ML-r2SCAN with hybrid band edges predicts that amorphous Tb0.5Si0.5O1.07N0.46 on monolayer MoS2 (remark: a learned potential made the glass; this method failed a lab check; 4f levels left out) has a conduction band step from the semiconductor to the insulator of 2.74 eV. ML-r2SCAN with hybrid band edges gives a GaN channel with an a-Ti0.7Ge0.3O2 dielectric (remark: a learned potential made the glass; this method failed a lab check) a conduction band step from the semiconductor to the insulator of 1.05 eV. ML-r2SCAN with hybrid band edges, after melting in r2SCAN predicts that an InP channel with an a-Hf0.9Sc0.1O1.95 dielectric (remark: this method failed a lab check) has a conduction band step from the semiconductor to the insulator of 2.65 eV. ML-r2SCAN with hybrid band edges predicts that an InGaAs2 channel with an a-GaTaO4 dielectric (remark: a learned potential made the glass; this method failed a lab check) has a conduction band step from the semiconductor to the insulator of 2.21 eV. ML-r2SCAN with hybrid band edges predicts that a 4H-SiC channel with an a-Hf0.6Tb0.4O1.8 dielectric (remark: a learned potential made the glass; this method failed a lab check; 4f levels left out) has a conduction band step from the semiconductor to the insulator of 0.54 eV. ML-r2SCAN with hybrid band edges gives a WS2 monolayer channel with an a-Sc0.8Zr0.2O1.6 dielectric (remark: a learned potential made the glass; this method failed a lab check) a conduction band step from the semiconductor to the insulator of 2.21 eV. ML-r2SCAN with hybrid band edges predicts that a WSe2 monolayer channel with an a-Hf0.9Al0.1O1.95 dielectric (remark: a learned potential made the glass; this method failed a lab check) has a conduction band step from the semiconductor to the insulator of 1.54 eV. ML-r2SCAN with hybrid band edges predicts that a Si channel with an a-Al0.6Sr0.4O1.3 dielectric (remark: a learned potential made the glass; this method failed a lab check) has a conduction band step from the semiconductor to the insulator of 1.62 eV. ML-r2SCAN with hybrid band edges gives a MoS2 monolayer channel with an a-Si0.9Sc0.1O1.95 dielectric (remark: a learned potential made the glass; this method failed a lab check) a conduction band step from the semiconductor to the insulator of 3.13 eV. ML-r2SCAN with hybrid band edges predicts that amorphous CaO on 4H-SiC (remark: a learned potential made the glass; this method failed a lab check) has a conduction band step from the semiconductor to the insulator of -0.60 eV. ML-r2SCAN with hybrid band edges predicts that a SiGe channel with an a-Lu0.7Zr0.3O1.65 dielectric (remark: a learned potential made the glass; this method failed a lab check) has a conduction band step from the semiconductor to the insulator of 2.16 eV. ML-r2SCAN with hybrid band edges gives amorphous Sc1O0.91N0.39 on GaN (remark: a learned potential made the glass; this method failed a lab check) a conduction band step from the semiconductor to the insulator of 1.03 eV. ML-r2SCAN with hybrid band edges gives amorphous B0.9Al0.1O2.5 on monolayer MoS2 (remark: a learned potential made the glass; this method failed a lab check) a conduction band step from the semiconductor to the insulator of 3.09 eV. ML-r2SCAN with hybrid band edges predicts that amorphous Zn0.7Ti0.3O1.11N0.12 on monolayer WSe2 (remark: a learned potential made the glass; this method failed a lab check) has a conduction band step from the semiconductor to the insulator of 0.75 eV. ML-r2SCAN with hybrid band edges gives a GaN channel with an a-Sc0.7Zn0.3O1.35 dielectric (remark: a learned potential made the glass; this method failed a lab check) a conduction band step from the semiconductor to the insulator of 1.24 eV. ML-r2SCAN with hybrid band edges gives a MoSe2 monolayer channel with an a-Al0.8Ca0.2S1.4 dielectric (remark: a learned potential made the glass; this method failed a lab check) a conduction band step from the semiconductor to the insulator of 1.70 eV. ML-r2SCAN with hybrid band edges predicts that a GaN channel with an a-La0.6Mg0.4O0.79N0.34 dielectric (remark: a learned potential made the glass; this method failed a lab check) has a conduction band step from the semiconductor to the insulator of 0.58 eV. ML-r2SCAN with hybrid band edges gives a 4H-SiC channel with an a-DyO1.29N0.14 dielectric (remark: a learned potential made the glass; this method failed a lab check; 4f levels left out) a conduction band step from the semiconductor to the insulator of -0.18 eV. ML-r2SCAN with hybrid band edges gives a Ge channel with an a-Al0.8N0.2O1.7 dielectric (remark: a learned potential made the glass; this method failed a lab check) a conduction band step from the semiconductor to the insulator of 2.74 eV. ML-r2SCAN with hybrid band edges predicts that a Ge channel with an a-Ti0.7Hf0.3O2 dielectric (remark: a learned potential made the glass; this method failed a lab check) has a conduction band step from the semiconductor to the insulator of 1.37 eV. ML-r2SCAN with hybrid band edges predicts that a Ge channel with an a-SiHfO4 dielectric (remark: a learned potential made the glass; this method failed a lab check) has a conduction band step from the semiconductor to the insulator of 3.49 eV. ML-r2SCAN with hybrid band edges predicts that amorphous B2Hf2O7 on monolayer MoS2 (remark: a learned potential made the glass; this method failed a lab check) has a conduction band step from the semiconductor to the insulator of 2.53 eV. ML-r2SCAN with hybrid band edges predicts that amorphous B0.8La0.2O1.9 on 4H-SiC (remark: a learned potential made the glass; this method failed a lab check) has a conduction band step from the semiconductor to the insulator of 2.71 eV. ML-r2SCAN with hybrid band edges predicts that a 4H-SiC channel with an a-Al0.5La0.5O0.91N0.39 dielectric (remark: a learned potential made the glass; this method failed a lab check) has a conduction band step from the semiconductor to the insulator of 0.34 eV.